Sb [R-3m], La at infinite dilution by ML-r²SCAN+rVV10 -> solution enthalpy referenced to the pure solute element -1.26 eV
Nb-Ru-Zn compound Nb2Ru4Zn3 [P-3m1], (01-13)-oriented surface by ML-RPBE -> adsorption energy of CO calculated with the RPBE functional -1.88 eV
glassy Sb0.52Ge0.27Ga0.16Al0.05 by ML-r²SCAN+D3 (remark: a learned potential made the glass) -> energy of formation per atom -0.17 eV atom⁻¹
Lu3In/a-HfSiO4 by ML-DFT (r2SCAN) (remark: a learned potential made the glass; this method failed a lab check) -> WF_eff 3.70 eV